According to ML-r2SCAN, ScCu on AlN(0001) has an interface energy E_int of 1.18 J/m2.
According to ML-r2SCAN, TaGaAg5F13 in P-3 has a hole mass of 17.8 m_e.
According to ML-PBEsol with spin–orbit coupling, orthorhombic BaSb in Cmcm has an intrinsic resistivity at 300 K of 75 μΩ·cm.
At the ML-r2SCAN level, an isolated Cr impurity in cubic niobium in Im-3m shows a ΔH_sol (elemental solute reference) of 0.41 eV.
According to ML-r2SCAN, a (0001) slab of trigonal Ti3TaGa2Se2 in P3m1 has a surface energy σ of 1.08 J/m2.
At the ML-r2SCAN level, melt-quenched amorphous SiTaOxNy (Si:Ta = 80:20, O:N = 62:38) (remark: a learned potential made the glass) shows an E_form of -2.09 eV per atom.
At the ML-r2SCAN level, a (100) slab of monoclinic Mg4PdGa in C2/c shows an E_vac − EF of 3.69 eV.
At the ML-r2SCAN with HSE06's shift level, melt-quenched amorphous Al0.52Ta0.3Hf0.18O1.89 (remark: a learned potential made the glass; this method failed a lab check) shows a predicted Tauc bandgap Eg of 4.98 eV.
According to ML-r2SCAN+rVV10, tetragonal ordered GaBiSe2.625S0.375 in I-4 (remark: without LO-TO splitting) has an ω_max(Γ) of 320 cm⁻¹.
According to ML-HSE06 with spin–orbit coupling, the AlAs0.6875Sb0.3125/In0.6875Al0.3125As interface, coherently strained to (110)-oriented CdS0.6875Se0.3125 (remark: this method failed a lab check) has a conduction band discontinuity ΔEc (positive if higher in the second layer) of -0.62 eV.
According to ML-r2SCAN+rVV10, amorphous Ti62Ca28B10 oxide (remark: a learned potential made the glass) has a mass density (ρ) of 3.52 g cm⁻³.
According to ML-r2SCAN+rVV10 with HSE06 band edges, the cubic TiNiSn(110)/rhombohedral LaSb5O12(10-14) interface has a valence band discontinuity ΔEv (positive if higher in the film) of 3.06 eV.
At the ML-r2SCAN with HSE06 band edges level, an interstitial H atom (H_i) in orthorhombic iridium(III) sulfide in Pbcn (at the allowed chemical potentials that minimize its formation energy) (remark: further charges may be stable) shows a defect formation energy at mid-gap of 2.04 eV.
According to ML-r2SCAN, melt-quenched amorphous Ta0.5B0.5O2 (remark: a learned potential made the glass) has a low-frequency dielectric constant of 10.8.
At the ML-r2SCAN+U level, rhombohedral La2NiSnO6 in R-3 shows a shear modulus of elasticity of 64 GPa.
At the ML-r2SCAN with HSE06's shift level, amorphous Mo oxynitride with 36% N (remark: a learned potential made the glass; this method failed a lab check) shows a predicted Tauc bandgap Eg of 3.00 eV.
At the ML-r2SCAN level, orthorhombic BaMg3Pd2 in Cmcm shows a shear modulus of elasticity of 19.3 GPa.
At the ML-r2SCAN level, a-SiO2/(Y,Cs)Ox/a-HfO2 (Y:Cs = 75:25 in the interlayer) (remark: a learned potential made the glass; this method failed a lab check; the HfO2 is largely crystalline) shows a Vt shift of -0.789 V.
At the ML-r2SCAN+rVV10 level, a (013) slab of orthorhombic AsOF in Pnma (from the bulk band edges) shows an ionization potential of 6.68 eV.
At the ML-r2SCAN+rVV10 level, a neutral Cs monovacancy (V_Cs) in tetragonal Cs3PTe4 in I-42m (cesium-rich environment) shows an E_form of 3.32 eV.
At the ML-r2SCAN+U level, monoclinic Ca15NiIr4O24 in P2 shows a bulk modulus B0 of 125 GPa.
At the ML-HSE06 level, rhombohedral SrNpBr6 in R-3 shows a predicted bandgap energy of 2.99 eV.
According to ML-r2SCAN+rVV10, orthorhombic Ba3P4(110) covered by tetragonal Th2N2Te(101) (remark: this method failed a lab check) has an interface separation energy of 0.89 J/m2.
According to ML-HSE06, a (100) slab of cubic rubidium telluride in Fm-3m (from the bulk band edges) has an ionization potential of 3.71 eV.